Machine-learning estimates for known or invented materials:

crystal  symmetry  system  functional  remark  result
Ga2LiKCs4F12  R-3m  -  ML-DFT-r2SCAN  -  ε∞ 2.19
ZnAu3Pd4  I4/mmm  -  ML-DFT-r2SCAN  -  E_f -0.24 eV atom⁻¹
VGe(GeH)2 bilayer  -  -  ML-r2SCAN+rVV10  this method failed a lab check  W_sep 0.368 J/m²
VAgRb2Te4  Fddd  -  ML-DFT-r2SCAN  -  E_f -0.74 eV atom⁻¹
magnesium hafnate (MgHfO3)  Pnma  (101) surface plane  an ML model of the study of adsorption in HSE06 (starting from r2SCAN+rVV10's structures)  -  HSE06 adsorption energy of CO -0.54 eV
GaPbAgF6  P-31c  -  ML-r2SCAN+U  without LO-TO splitting  highest-frequency Γ mode without LO–TO splitting 497 1/cm
Ca4Si2S7F2  P21/c  Ca vacancy (V_Ca)  ML-DFT-HSE06  further charges may be stable  transition level ε(-/0) measured from the VBM 0.84 eV
AlSb/GaSb0.3125As0.6875 heterojunction on GaAs(001)  -  -  ML-HSE06 + spin-orbit coupling  this method failed a lab check  ΔEv (AlSb relative to GaAs0.6875Sb0.3125) 0.22 eV
Ga3B5SeN8  P-1  -  ML-DFT-r2SCAN  -  shear modulus of elasticity 57 GPa
GaTa3N (011)  Cmcm  -  ML-DFT-r2SCAN  -  workfunction 4.03 eV
Ni2Te3  R-3c  neutral Te vacancy (V_Te), Te-rich  ML-DFT-r2SCAN  -  defect formation enthalpy ΔHf 1.37 eV
tin dioxide (SnO2)  Pbcn  Al substitutional on Sn (Al_Sn)  ML-DFT-HSE06  further charges may be stable  transition level ε(-/0) measured from the VBM 1.18 eV
LaInO3/CaSnO3 heterojunction on PbHf0.25Ti0.75O3(001)  -  -  an ML model of a dielectric-dependent hybrid + spin-orbit coupling  this method failed a lab check  ΔEv (LaInO3 relative to CaSnO3) 1.04 eV
Ti2Co3Ge  P63/mmc  (10-10) surface  an ML model of the study of adsorption in HSE06+D4 (starting from r2SCAN's structures)  -  HSE06+D4 adsorption energy of oxygen -2.85 eV
I41/a ZrGeO4(001) on I41md TaAs(001)  -  -  ML-r2SCAN+rVV10  this method failed a lab check  ideal work of separation 3.25 J/m²
C5H12ClN  P21/c  -  ML-r2SCAN+rVV10  -  E_f -0.27 eV atom⁻¹
Mg5CN4 (10-11)  P-6m2  -  ML-DFT-r2SCAN  -  E_surf 1.11 J/m²
Ga2WN4  P4122  (210) surface, from the bulk band edges  ML-DFT-HSE06  -  valence band maximum below the vacuum level 6.05 eV
InAl3SiS7  P63  at 300 K  ML-DFT-r2SCAN  -  isotopically pure lattice thermal conductivity 1.10 W m⁻¹ K⁻¹
GaAs/In0.125Al0.875As on Si0.6875Ge0.3125(001)  -  -  ML-HSE06 + spin-orbit coupling  this method failed a lab check  ΔEv (GaAs relative to In0.125Al0.875As) 0.44 eV
Ni8Gd3Si  P63/mmc  -  ML-DFT-r2SCAN  -  ħω_p 2.42 eV
Ra2KIO6  Fm-3m  neutral Ra vacancy (V_Ra), Ra-rich  ML-DFT-r2SCAN  -  defect formation enthalpy ΔHf 9.41 eV
C2/c Cu6Sn5(001) on F-43m GaSb(110)  -  -  ML-r2SCAN+rVV10 with HSE06 band edges  this method failed a lab check  electron Schottky barrier 0.57 eV
Ta5As4 on SiGe(001)  -  -  ML-r2SCAN with HSE06 band edges  this method failed a lab check  electron Schottky barrier 0.72 eV